Estimates for ideal, clean interfaces

surrogate r2SCAN+rVV10 gives tetragonal Zr9S2(101) on top of cubic Mo(110) a W_sep of 3.9 J/m².
surrogate r2SCAN+rVV10 predicts that orthorhombic Cu3Al(100) on top of cubic Na(111) has a W_sep of 1.2 J/m².
surrogate r2SCAN+rVV10 gives cubic NbO(100) on top of cubic PdSb2(100) a W_sep of 2.1 J/m².
surrogate r2SCAN+rVV10 predicts that cubic YPd3(111) on top of hexagonal TaGe2(0001) has a W_sep of 3.1 J/m².
surrogate r2SCAN+rVV10 gives hexagonal PbI2(0001) on top of cubic K2Se(111) a W_sep of 0.2 J/m².
surrogate r2SCAN+rVV10 gives Fm-3m ZrO2(110) on Pnma YF3(010) a W_sep of 1.2 J/m².
surrogate r2SCAN+rVV10 gives cubic Na2Se(110) on top of cubic CsPbF3(110) a W_sep of 0.6 J/m².
surrogate r2SCAN+rVV10 predicts that cubic Au(110) on top of hexagonal ScB2(11-20) has a W_sep of 3.1 J/m².
surrogate r2SCAN+rVV10 predicts that cubic Cu3Au(111) on top of orthorhombic TiGe2(010) has a W_sep of 2.3 J/m².
surrogate r2SCAN+rVV10 predicts that rhombohedral Ni3C(01-12) on top of tetragonal TaO2(100) has a W_sep of 1.9 J/m².
surrogate r2SCAN+rVV10 gives orthorhombic Ir2Si(010) on top of trigonal Ni2In3(10-10) a W_sep of 3 J/m².
surrogate r2SCAN+rVV10 predicts that Pnma PtSi(101) on Fm-3m Ag(111) has a W_sep of 2.1 J/m².
surrogate r2SCAN+rVV10 predicts that P-421m BaS3(100) on R-3m KLaTe2(0001) has a W_sep of 0.3 J/m².
surrogate r2SCAN+rVV10 predicts that cubic SrF2(110) on top of orthorhombic InVO4(001) has a W_sep of 1.3 J/m².
surrogate r2SCAN+rVV10 predicts that cubic BaO(100) on top of cubic KMgH3(110) has a W_sep of 0.4 J/m².
surrogate r2SCAN+rVV10 gives orthorhombic NbB(001) on top of cubic TmIn3(111) a W_sep of 2.7 J/m².
surrogate r2SCAN+rVV10 gives cubic Cu(110) on top of tetragonal TaAs(001) a W_sep of 3.9 J/m².
surrogate r2SCAN+rVV10 predicts that cubic Ge(111) on top of orthorhombic FeSe2(001) has a W_sep of 1.4 J/m².
surrogate r2SCAN+rVV10 gives cubic ScPt(111) on top of trigonal MgBr2(0001) (remark: this method failed a lab check: work of separation) a W_sep of 0.5 J/m².
surrogate r2SCAN+rVV10 gives Pnma YF3(101) on R-3 YI3(0001) a W_sep of 0.2 J/m².
surrogate r2SCAN+rVV10 gives cubic YbPd(110) on top of orthorhombic BaBr2(100) (remark: this method failed a lab check: work of separation) a W_sep of 0.7 J/m².
surrogate r2SCAN+rVV10 gives Cmcm LaRh(010) on P63mc CdS(10-10) (remark: this method failed a lab check: work of separation) a W_sep of 1.7 J/m².
surrogate r2SCAN+rVV10 gives monoclinic Pt5Se4(001) on top of cubic Pd(111) a W_sep of 2.2 J/m².
surrogate r2SCAN+rVV10 gives Pm-3m BaZrO3(110) on Pa-3 PtAs2(110) a W_sep of 1.3 J/m².